Machine-learning estimates, not calculations

When Pnma PdSi(011) on I4/mmm Gd2BiO2(001) is calculated with surrogate r2SCAN+rVV10, the work of separation is 2.41 J/m².

When Pm-3m TiRe(110) on Pm-3m HfRu(100) is calculated with surrogate r2SCAN+rVV10, the work of separation is 5.38 J/m².

We ran surrogate r2SCAN+rVV10 on rhombohedral Ba3V2O8 (01-12) grown on cubic TbNiSb (110) and found that its work of separation is 0.91 J/m².

We ran surrogate r2SCAN+rVV10 on cubic Ni3Ge (100) grown on tetragonal Ta4N5 (001) and found that its work of separation is 3.6 J/m².

We ran surrogate r2SCAN+rVV10 on hexagonal ScB2 (0001) grown on hexagonal MoTe2 (0001) (remark: this method failed a lab check: work of separation) and found that its work of separation is 1.54 J/m².

When Pnma Ca3AsN(110) on Fm-3m K2PdCl6(111) is calculated with surrogate r2SCAN+rVV10, the work of separation is 1.69 J/m².

When monoclinic TiO (20-1) grown on rhombohedral Ni3S2 (10-11) is calculated with surrogate r2SCAN+rVV10, the work of separation is 2.22 J/m².

We ran surrogate r2SCAN+rVV10 on cubic Cu3Au (111) grown on tetragonal Pa (101) and found that its work of separation is 3.43 J/m².

We ran surrogate r2SCAN+rVV10 on hexagonal Sr (10-10) grown on cubic PbS (111) (remark: this method failed a lab check: work of separation) and found that its work of separation is 1.53 J/m².

We ran surrogate r2SCAN+rVV10 on cubic YZn (100) grown on cubic GaAs (100) (remark: this method failed a lab check: work of separation) and found that its work of separation is 3.12 J/m².

When Pm-3m YZn(110) on R32 Ni3Se2(01-12) is calculated with surrogate r2SCAN+rVV10, the work of separation is 2.18 J/m².

We ran surrogate r2SCAN+rVV10 on tetragonal TiGa3 (112) grown on monoclinic AlGa3N4 (010) [wurtzite (11-20)] (remark: this method failed a lab check: work of separation) and found that its work of separation is 2.32 J/m².

When hexagonal YSi2 (10-10) grown on cubic AuZn (110) is calculated with surrogate r2SCAN+rVV10, the work of separation is 2.02 J/m².

When Pm-3m YAg(100) on Fm-3m SrPo(100) is calculated with surrogate r2SCAN+rVV10 (remark: this method failed a lab check: work of separation), the work of separation is 0.95 J/m².

When cubic TmIn3 (100) grown on orthorhombic Te2SO7 (010) is calculated with surrogate r2SCAN+rVV10 (remark: this method failed a lab check: work of separation), the work of separation is 1.17 J/m².

When rhombohedral Ni3Se2 (01-12) grown on tetragonal CaHI (001) is calculated with surrogate r2SCAN+rVV10 (remark: this method failed a lab check: work of separation), the work of separation is 0.21 J/m².